{"formula": "Nb7Al16SnRu8", "sg": "P2221", "xc": "ML-r2SCAN", "bare plasma frequency ωpl [eV]": 2.18}
{"formula": "Mn3Cu4In", "sg": "P4/mmm", "xc": "ML-r2SCAN", "bare plasma frequency ωpl [eV]": 5.59}
{"formula": "UPt3B", "sg": "P4mm", "xc": "ML-r2SCAN", "bare plasma frequency ωpl [eV]": 3.28}
{"formula": "Rh3AgSn2", "sg": "C2/m", "xc": "ML-r2SCAN", "bare plasma frequency ωpl [eV]": 3.82}
{"formula": "CaSc3Ni8", "sg": "R3m", "xc": "ML-r2SCAN", "bare plasma frequency ωpl [eV]": 3.01}
{"formula": "Hg4FeSnO8", "sg": "P4/mmm", "xc": "ML-r2SCAN+U", "bare plasma frequency ωpl [eV]": 1.63}
{"formula": "TaCoRuAl", "sg": "F-43m", "xc": "ML-r2SCAN", "bare plasma frequency ωpl [eV]": 3.11}
{"formula": "CaIrGe2", "sg": "Cmcm", "xc": "ML-r2SCAN", "bare plasma frequency ωpl [eV]": 4.60}
{"formula": "MnCuIrO5", "sg": "P-1", "xc": "ML-r2SCAN+U", "bare plasma frequency ωpl [eV]": 1.36}
{"formula": "Li2Zr3N4", "sg": "R-3m", "xc": "ML-r2SCAN", "bare plasma frequency ωpl [eV]": 4.05}
{"formula": "NbTcGe", "sg": "P-62m", "xc": "ML-r2SCAN, from the Fermi surface", "average plasma frequency ωp [eV]": 2.79}
{"formula": "Sc4CuReIr", "sg": "P-6m2", "xc": "ML-r2SCAN", "bare plasma frequency ωpl [eV]": 3.08}
{"formula": "Zn3Fe", "sg": "Cmcm", "xc": "ML-r2SCAN", "bare plasma frequency ωpl [eV]": 4.15}
{"formula": "ZrGaAlGe", "sg": "I-4m2", "xc": "ML-r2SCAN", "bare plasma frequency ωpl [eV]": 4.32}
{"formula": "Sr4Zn4Al", "sg": "P4_2/n", "xc": "ML-r2SCAN", "bare plasma frequency ωpl [eV]": 2.67}
{"formula": "Sr3Cu4Si4", "sg": "Immm", "xc": "ML-r2SCAN", "bare plasma frequency ωpl [eV]": 4.01}
{"formula": "BaAg2Bi2", "sg": "P2_1/m", "xc": "ML-r2SCAN+rVV10", "bare plasma frequency ωpl [eV]": 3.69}
{"formula": "Hf2Mg3Zn10Ni6", "sg": "Ama2", "xc": "ML-r2SCAN", "bare plasma frequency ωpl [eV]": 3.24}
{"formula": "Sr3Y3Mg3In3Rh4", "sg": "C2/m", "xc": "ML-r2SCAN", "bare plasma frequency ωpl [eV]": 2.75}
{"formula": "Y2Ru2Sn3", "sg": "R-3", "xc": "ML-r2SCAN", "bare plasma frequency ωpl [eV]": 2.36}
{"formula": "SrAuGe", "sg": "P4/nmm", "xc": "ML-r2SCAN+rVV10", "bare plasma frequency ωpl [eV]": 4.23}
{"formula": "ordered Ta0.5Nb0.5C", "sg": "C2/m", "xc": "ML-r2SCAN", "bare plasma frequency ωpl [eV]": 6.76}
{"formula": "Li3Ti3In5Ir", "sg": "I4/mmm", "xc": "ML-r2SCAN, from the Fermi surface", "average plasma frequency ωp [eV]": 2.52}
{"formula": "Sr2InSn6", "sg": "R-3m", "xc": "ML-r2SCAN", "bare plasma frequency ωpl [eV]": 3.93}